Source of all values: a machine-learned model estimating the named method's output, not calculations or measurements. Some random noise has been added.

The table lists the ML-predicted HSE06 pair dissociation energy (energy needed to split the neutral pair into isolated neutral defects) for a single Al atom replacing Si as a nearest neighbour of Ca at a site normally held by Si in silicon as 0.9 eV.
The ML-predicted HSE06 neutral-pair binding energy (positive when the pair is more stable than its separate neutral parts) for the first-neighbour pair formed by interstitial vanadium and one F atom in place of a host P atom in GaP is 1.77 eV.
For the Mn_i defect at the plane of contact between LaCu2 and Si(111) (remark: an idealized interface), we find the ML-predicted r2SCAN bulk-to-interface segregation energy to be about -1.2 eV.
The value we adopt for the ML-predicted HSE06 pair binding energy (neutral charge states, negative if unbound) of one Cd atom in place of a host Hf atom and Ru occupying one Hf site side by side in monoclinic HfO2 is 0.8 eV.
Using ML-predicted HSE06, we find that the neutral-pair binding energy (positive when the pair is more stable than its separate neutral parts) for the first-neighbour pair formed by an extra C atom between lattice sites and Br occupying one C site in 3C-SiC is about 0.70 eV.
Method: ML-predicted HSE06; property: defect-defect binding energy; structure: one C atom in an interstitial position paired with one F atom in an interstitial position at nearest-neighbour distance in germanium (remark: all defects neutral); value: 1.9 eV.
Checked the ML-predicted r2SCAN bulk-to-interface transfer energy (dopant energy at the best interface site minus that in the semiconductor) for a single Te atom replacing Si at the junction of Nb and Si(110) (remark: an idealized interface) and got -1.5 eV.
For a system consisting of the vacancy-centred Sn3V cluster in Si with an interstitial Ta atom attached, the ML-predicted HSE06 interstitial binding energy (relative to the existing neutral cluster and a distant neutral interstitial, positive if bound) is 1.9 eV.
For one O atom in an interstitial position paired with As at a site normally held by Cd at nearest-neighbour distance in zinc-blende CdTe (remark: all defects neutral), the pair binding energy expected from ML-predicted HSE06 is about 2.22 eV.
If ML-predicted r2SCAN+rVV10 is used for the Al(001)/Ti-ended aluminium diboride-type TiB2(0001) stack with 8.4e14 S atoms per square centimetre between the layers (remark: this method has passed no lab check, and failed one on pairs that react), the resulting impurity-modified work of separation is 0.8 J/m².
The binding energy (neutral pair relative to its separate neutral parts, positive if bound) for Zr at a site normally held by Si with Cl on a host lattice site as its nearest neighbour in Si (Fd-3m), according to ML-predicted HSE06, is 2.79 eV.
The predicted incremental binding energy (separate cluster and interstitial minus the combined complex, all neutral) for a single Zn3V defect in silicon with the H interstitial attached, using ML-predicted HSE06, is 2.8 eV.
Applied to the complex formed when an extra W atom between lattice sites joins a vacancy decorated with three Te on adjacent substitutional sites in germanium, ML-predicted HSE06 gives the trap binding energy (last interstitial only, all species neutral, positive if trapped) as 1.61 eV.
Within the ML-predicted r2SCAN+rVV10 approximation, the work of adhesion (energy per area to part the interface into relaxed surfaces, leaving the impurity where the energy is lower) for Bi(0001) on NiSi2(110) (fluorite structure) with P at 6.5 atoms per nm² trapped beneath the film (remark: this method has passed no lab check, and failed one on pairs that react) takes the value about 0.7 J/m2.
ML-predicted r2SCAN+rVV10 predicts the relaxed film-substrate work of separation for Cd(0001) on YTaO4(-111) (M′-fergusonite structure) with 5.8 atoms/nm² of O trapped beneath the film (remark: this method failed a lab check: a work of adhesion's change between two substrates) to be 1.28 J/m2.
